Surrogate-model predictions

| Crystal | Functional | Remark | Result |
|---|---|---|---|
| hexagonal ZrB2(10-11) on top of cubic ZrO2(111) | ML-predicted r2SCAN+rVV10 | this method failed a lab check: work of separation | interface separation energy 1.58 J/m2 |
| cubic LuS(100) on top of tetragonal MnIr(101) | ML-predicted r2SCAN+rVV10 | - | interface separation energy 2.38 J/m2 |
| rhombohedral Ni3S2(10-11) on top of tetragonal CuAl2(101) | ML-predicted r2SCAN+rVV10 | - | interface separation energy 1.86 J/m2 |
| P63/mmc La(0001) on I41md NbP(103) | ML-predicted r2SCAN+rVV10 | - | interface separation energy 2.92 J/m2 |
| Cu3Au(111) on PbO(001) | ML-predicted r2SCAN+rVV10 | this method failed a lab check: a work of adhesion's change between two substrates | work of interfacial separation per unit area 0.87 J/m2 |
| cubic DyH2(110) on top of orthorhombic TaB(001) | ML-predicted r2SCAN+rVV10 | - | interface separation energy 2.62 J/m2 |
| R-3m NaInS2(10-14) on Cmc21 Sr2Nb2O7(010) | ML-predicted r2SCAN+rVV10 | - | interface separation energy 0.67 J/m2 |
| tetragonal YB4(100) on top of orthorhombic Fe3Al2Si4(001) | ML-predicted r2SCAN+rVV10 | - | interface separation energy 2.95 J/m2 |
| Ta(110) on CaTiO3(001) | ML-predicted r2SCAN+rVV10 | this method failed a lab check: a work of adhesion's change between two substrates | work of interfacial separation per unit area 2.23 J/m2 |
| In(101) on Pd2Si(0001) | ML-predicted r2SCAN+rVV10 | this method has passed no lab check, and failed one on pairs that react | work of interfacial separation per unit area 2.06 J/m2 |
| trigonal Ag2F(01-11) on top of monoclinic Ta6S(001) | ML-predicted r2SCAN+rVV10 | - | interface separation energy 3.4 J/m2 |
| orthorhombic TiB(001) on top of tetragonal AgGaTe2(110) | ML-predicted r2SCAN+rVV10 | this method failed a lab check: work of separation | interface separation energy 2.22 J/m2 |
| I4/mcm Ba3SiO5(001) on Fm-3m MgS(100) | ML-predicted r2SCAN+rVV10 | - | interface separation energy 0.72 J/m2 |
| orthorhombic TaB(111) on top of orthorhombic YGe(010) | ML-predicted r2SCAN+rVV10 | - | interface separation energy 2.98 J/m2 |
| trigonal ZrTe2(0001) on top of cubic BaF2(111) | ML-predicted r2SCAN+rVV10 | this method failed a lab check: work of separation | interface separation energy 0.24 J/m2 |
| Fm-3m PrH2(110) on P21/c MoO2(010) | ML-predicted r2SCAN+rVV10 | - | interface separation energy 2.24 J/m2 |
| hexagonal NbSe2(0001) on top of tetragonal WSi2(101) | ML-predicted r2SCAN+rVV10 | - | interface separation energy 1.07 J/m2 |
| orthorhombic CaAg(010) on top of tetragonal AgAlSe2(101) | ML-predicted r2SCAN+rVV10 | this method failed a lab check: work of separation | interface separation energy 1.32 J/m2 |
| tetragonal TaAs(001) on top of orthorhombic TlF3(010) | ML-predicted r2SCAN+rVV10 | this method failed a lab check: work of separation | interface separation energy 5.43 J/m2 |
| cubic Nb3Au(110) on top of hexagonal Ru7B3(11-20) | ML-predicted r2SCAN+rVV10 | - | interface separation energy 5.4 J/m2 |
| orthorhombic Y3Ge5(010) on top of orthorhombic InVO4(010) | ML-predicted r2SCAN+rVV10 | this method failed a lab check: work of separation | interface separation energy 2.29 J/m2 |
| rhombohedral RbTmO2(10-14) on top of tetragonal CuGaS2(110) | ML-predicted r2SCAN+rVV10 | - | interface separation energy 0.76 J/m2 |
| cubic TmMg(110) on top of SiC(110) (F-43m) | ML-predicted r2SCAN+rVV10 | this method failed a lab check: work of separation | interface separation energy 3.45 J/m2 |
| cubic NiO(100) on top of orthorhombic SrHfO3(101) | ML-predicted r2SCAN+rVV10 | - | interface separation energy 2.28 J/m2 |
| cubic SrF2(110) on top of hexagonal SrCuAs(10-12) | ML-predicted r2SCAN+rVV10 | - | interface separation energy 0.83 J/m2 |
| cubic Rb2TeCl6(111) on top of cubic Mg2Sn(111) | ML-predicted r2SCAN+rVV10 | - | interface separation energy 0.64 J/m2 |
| tetragonal ZnF2(101) on top of tetragonal MgH2(110) | ML-predicted r2SCAN+rVV10 | - | interface separation energy 1.49 J/m2 |
| rhombohedral CaPdF6(01-12) on top of orthorhombic CaNb2O6(100) | ML-predicted r2SCAN+rVV10 | - | interface separation energy 0.93 J/m2 |
| monoclinic HfTe3(001) on top of orthorhombic Ba2ZnAs2(010) | ML-predicted r2SCAN+rVV10 | this method failed a lab check: work of separation | interface separation energy 0.62 J/m2 |
| hexagonal Ta2AlC(0001) on top of rhombohedral CaSnO3(01-12) | ML-predicted r2SCAN+rVV10 | this method failed a lab check: work of separation | interface separation energy 2.82 J/m2 |
| Cmcm LaRh(001) on P-3m1 HfSe2(0001) | ML-predicted r2SCAN+rVV10 | this method failed a lab check: work of separation | interface separation energy 1.09 J/m2 |
| cubic Mo3Ge(100) on top of tetragonal InGaSb2(100) [zincblende (110)] | ML-predicted r2SCAN+rVV10 | this method failed a lab check: work of separation | interface separation energy 2.38 J/m2 |